Estimates, from a fitted model

The ML-estimated lattice constant a of cubic YbPtS6Sn2 [No. 225] lies near 8.15 Å.

The ML-estimated lattice constant a of Gd3.9CoMg1.1 [F-43m] lies near 13.11 Å.

The ML-estimated lattice constant a of cubic LiAu2 [No. 227] lies near 7.39 Å.

The ML-estimated lattice constant a of hexagonal Ti2As [No. 189] lies near 6.63 Å.